Estimated by a model fitted to DFT

compound & functional & remark & work of separation [J/m²] \\
\hline
tetragonal Ta$_{3}$B$_{2}$(100) covered by orthorhombic Nb$_{2}$C(100) & ML-r2SCAN+rVV10 & - & 4.74 \\
trigonal La$_{2}$O$_{2}$S(0001) covered by A15 Nb$_{3}$Au(111) & ML-r2SCAN+rVV10 & this method failed a lab check: work of separation & 2.58 \\
tetragonal Ir$_{3}$Si(101) covered by rutile-type IrO$_{2}$(100) & ML-r2SCAN+rVV10 & - & 2.78 \\
cubic HfO$_{2}$(111) covered by γ-Ni(111) & ML-r2SCAN+rVV10 & this method failed a lab check: work of separation & 1.22 \\
P63/mmc Ru(10-10) on I-42m Cu2HgSiTe4(001) & ML-r2SCAN+rVV10 & this method failed a lab check: work of separation & 2.24 \\
monoclinic Ga$_{2}$O$_{3}$(100) covered by inverse perovskite Ti$_{3}$InN(110) & ML-r2SCAN+rVV10 & this method failed a lab check: work of separation & 2.62 \\
monoclinic CuAl(11$\bar{2}$) covered by cubic TaN(100) & ML-r2SCAN+rVV10 & - & 2 \\
H-phase Ti$_{2}$AlN(10$\bar{1}$0) covered by rock-salt NbN(100) & ML-r2SCAN+rVV10 & - & 1.55 \\